Learned estimates of DFT results for known or invented materials:

Compound & Symmetry & Case & Functional & Ionization potential [eV] \\
\hline
YCuMg30O32 & P21, no. 4 & (10-1) surface, from the bulk band edges & ML-r2SCAN meta-GGA & 2.7 \\
LiTi3CuO7 & Cm, no. 8 & (20-1) surface, from the bulk band edges & ML-r2SCAN+U & 5.3 \\
La2Zn2O5 & C2/c, no. 15 & (001) surface, from the bulk band edges & ML-HSE06 hybrid DFT & 5.7 \\
NaCa2YO4 & I-42m, no. 121 & (102) surface, from the bulk band edges & ML-r2SCAN meta-GGA & 4.5 \\